Estimated by a model fitted to DFT

At the surrogate HSE06 level, Bi replacing a Ge atom next to P at a Si site in zinc-blende SiGe (an ordered alloy) shows a binding energy for E_F pinned at the valence band's top of -0.4 eV.